Estimates, from a fitted model

For each compound: ML-estimated band gap [eV]; ML-estimated thermal conductivity k [W/(m K)]; ML-estimated shear modulus G [gigapascals]
Cs2Sn(AsSe3)2 (P-3) | 1.5 0.58 9.7
Ba$_{6}$TcRh$_{2}$Se$_{8}$Cl$_{6}$ | 1.2 0.80 17.9
Ni0.89Mn0.11O | 3.7 13 87
LaSBO2 | 4.0 3.2 25.5
RbScTe$_{3}$Mo$_{2}$O$_{14}$ | 3.2 1.2 26.9
Cu$_{2}$GeHgSeTe$_{3}$ | 0.52 1.1 19.7
Gd$_{1.8}$Nd$_{0.2}$SeO$_{2}$ | 3.5 4.0 57
KLuCdS3 | 3.2 1.7 20.3